RbZnCl3 [Cmc21] by ML-r2SCAN + spin-orbit coupling -> SOC-corrected r2SCAN band gap 4.93 eV
CaPt3O6 [Cmmm, orthorhombic] by ML-r2SCAN + spin-orbit coupling -> SOC-corrected r2SCAN band gap 0.22 eV
Cs2MgHf2Se6 [C2/m] by ML-r2SCAN + spin-orbit coupling -> SOC-corrected r2SCAN band gap 1.62 eV
Na5Pa3V2Se3S10 [P2_1/m, monoclinic] by ML-r2SCAN + spin-orbit coupling -> SOC-corrected r2SCAN band gap 0.40 eV